Surrogate-model predictions (not first-principles results)

Within ML-r2SCAN+rVV10 with HSE06 band edges, fcc Cu (100) on top of orthorhombic Ca2Ga2O5 (010) (remark: this method failed a lab check) is found to have an electron barrier of 1.14 eV.

monoclinic CuAl (11-2) on top of 1:2 ordered perovskite Ba3MgNb2O9 (11-20) was studied in ML-r2SCAN+rVV10 with HSE06 band edges (remark: this method failed a lab check), where its electron barrier equals 0.21 eV.

tetragonal TiH2 (101) on top of cubic CaO (100), coincidence cell 2 was studied in ML-r2SCAN+rVV10 with HSE06 band edges (remark: this method failed a lab check), where its electron barrier equals 1.95 eV.

Within ML-r2SCAN+rVV10 with HSE06 band edges, cubic RuAl (111) on top of orthorhombic Bi2GeO5 (100) (remark: this method failed a lab check) is found to have an electron barrier of 0.90 eV.